Machine-learning estimates for possibly hypothetical materials

When Ge$_{17}$Se$_{61}$S$_{22}$ glass is calculated with ML-r2SCAN+rVV10 (remark: a learned potential made the glass), the formation energy is -0.1 eV per atom.
We ran ML-r2SCAN+rVV10 on In$_7$Ge$_{10}$Si$_4$Se$_{79}$ glass (remark: a learned potential made the glass) and found that its formation energy is -0.2 eV per atom.
We ran ML-r2SCAN+rVV10 on 73.5SnO$_2$·12.7Ga$_2$O$_3$·7.8In$_2$O$_3$·6ZnO glass (remark: a learned potential made the glass) and found that its formation energy is -1.8 eV per atom.
When 49.1GeO$_2$·33.9HfO$_2$·17Al$_2$O$_3$ glass is calculated with ML-r2SCAN+rVV10 (remark: a learned potential made the glass), the formation energy is -2.7 eV per atom.
When 89.8SiO$_2$·8.2GeO$_2$·2Nb$_2$O$_5$ glass is calculated with ML-r2SCAN+rVV10 (remark: a learned potential made the glass), the formation energy is -2.9 eV per atom.
When Ge$_{10}$Si$_{27}$Te$_{38}$Se$_{25}$ glass is calculated with ML-r2SCAN+rVV10 (remark: a learned potential made the glass), the formation energy is -0.1 eV per atom.
We ran ML-r2SCAN+rVV10 on amorphous Si64Se25Na7B4 oxide (remark: a learned potential made the glass) and found that its formation energy is -2.5 eV per atom.
When amorphous Zn45Zr32Sn20Ga3 oxide is calculated with ML-r2SCAN+rVV10 (remark: a learned potential made the glass), the formation energy is -2.4 eV per atom.
When Si$_{0.48}$La$_{0.34}$Hf$_{0.18}$O$_{0.84}$N$_{0.66}$ glass is calculated with ML-r2SCAN+rVV10 (remark: a learned potential made the glass), the formation energy is -2.5 eV per atom.
We ran ML-r2SCAN+rVV10 on amorphous Al42In36Ta17Sn5 oxide (remark: a learned potential made the glass) and found that its formation energy is -2.6 eV per atom.
When Hf$_{49}$B$_5$H$_{46}$ glass (ρ = 2.213 g/cm³) is calculated with ML-r2SCAN+rVV10 (remark: a learned potential made the glass), the formation energy is -0.4 eV per atom.
When Ga$_{34}$S$_{66}$ glass is calculated with ML-r2SCAN+rVV10 (remark: a learned potential made the glass), the formation energy is -0.6 eV per atom.